Machine-learning estimates, not calculations

{"compound": "α-Al(100)/rhombohedral RbTbSe2(0001) interface", "method": "ML-estimated r2SCAN+rVV10", "remark": "this method failed a lab check: work of separation", "work of separation [J/m^2]": 0.29}
{"compound": "Fm-3m ZrO2(111) on Fm-3m Be2C(111)", "method": "ML-estimated r2SCAN+rVV10", "work of separation [J/m^2]": 0.75}
{"compound": "orthorhombic Pd3B(001)/cubic Co2MnSi(110) interface", "method": "ML-estimated r2SCAN+rVV10", "work of separation [J/m^2]": 3.75}
{"compound": "Fddd TiSi2(111) on P-6m2 WC(11-20)", "method": "ML-estimated r2SCAN+rVV10", "work of separation [J/m^2]": 3.48}
{"compound": "cubic LaZn(110)/TiSi2(021) (Cmcm) interface", "method": "ML-estimated r2SCAN+rVV10", "work of separation [J/m^2]": 2.51}
{"compound": "film of Au(001) on Nb2C(01−11)", "method": "ML-estimated r2SCAN+rVV10", "remark": "this method has passed no lab check, and failed one on pairs that react", "work of separation [J/m^2]": 3.32}
{"compound": "film of V(110) on β-silicon nitride-structured Si3N4(10−10)", "method": "ML-estimated r2SCAN+rVV10", "remark": "this method failed its lab check", "work of separation [J/m^2]": 3.71}
{"compound": "Fd-3m Bi2Ru2O7(111) on Pnma MoGe2(001)", "method": "ML-estimated r2SCAN+rVV10", "work of separation [J/m^2]": 2.97}
{"compound": "AgMg(110) on Si-ended CoSi(111) (FeSi structure)", "method": "ML-estimated r2SCAN+rVV10", "remark": "this method has passed no lab check, and failed one on pairs that react", "work of separation [J/m^2]": 2.52}
{"compound": "rhombohedral Bi2Se3(0001)/orthorhombic Ag2O3(110) interface", "method": "ML-estimated r2SCAN+rVV10", "work of separation [J/m^2]": 1.34}
{"compound": "Pm-3m ThTe(110) on P-62m TaN(10-10)", "method": "ML-estimated r2SCAN+rVV10", "work of separation [J/m^2]": 3.65}
{"compound": "I4/mmm TaNi2(001) on Fm-3m YSb(100)", "method": "ML-estimated r2SCAN+rVV10", "work of separation [J/m^2]": 2.82}
{"compound": "hexagonal YGa2(10-11)/tetragonal FePt(100) interface", "method": "ML-estimated r2SCAN+rVV10", "work of separation [J/m^2]": 3.31}
{"compound": "monoclinic Pt6Si5(001)/rhombohedral KYS2(0001) interface", "method": "ML-estimated r2SCAN+rVV10", "remark": "this method failed a lab check: work of separation", "work of separation [J/m^2]": 0.4}
{"compound": "orthorhombic Nb2B3(010)/tetragonal Nb4O5(100) interface", "method": "ML-estimated r2SCAN+rVV10", "work of separation [J/m^2]": 4.39}
{"compound": "tetragonal WSi2(110)/hexagonal AuSn(0001) interface", "method": "ML-estimated r2SCAN+rVV10", "work of separation [J/m^2]": 2.77}
{"compound": "B2 PrHg(110)/half-Heusler TaRuSb(110) interface", "method": "ML-estimated r2SCAN+rVV10", "remark": "this method failed a lab check: work of separation", "work of separation [J/m^2]": 2.45}
{"compound": "orthorhombic NiGe(001)/α-SeO2(100) interface", "method": "ML-estimated r2SCAN+rVV10", "remark": "this method failed a lab check: work of separation", "work of separation [J/m^2]": 0.64}
{"compound": "orthorhombic PdGe(111)/rhombohedral RbDyO2(10-11) interface", "method": "ML-estimated r2SCAN+rVV10", "remark": "this method failed a lab check: work of separation", "work of separation [J/m^2]": 1.27}
{"compound": "cubic ThN(110)/cubic LaAlO3(110) interface", "method": "ML-estimated r2SCAN+rVV10", "remark": "this method failed a lab check: work of separation", "work of separation [J/m^2]": 2.61}
{"compound": "Fm-3m TaN(100) on P42/mnm ZnSb2O6(100)", "method": "ML-estimated r2SCAN+rVV10", "remark": "this method failed a lab check: work of separation", "work of separation [J/m^2]": 3.28}
{"compound": "tetragonal TaO2(110)/hexagonal Li3P(0001) interface", "method": "ML-estimated r2SCAN+rVV10", "remark": "this method failed a lab check: work of separation", "work of separation [J/m^2]": 1.37}
{"compound": "tetragonal CuGaS2(110)/trigonal MgCl2(0001) interface", "method": "ML-estimated r2SCAN+rVV10", "work of separation [J/m^2]": 0.16}
{"compound": "Pmmn Ag3Sn(021) on I41/amd YSi2(101)", "method": "ML-estimated r2SCAN+rVV10", "work of separation [J/m^2]": 1.79}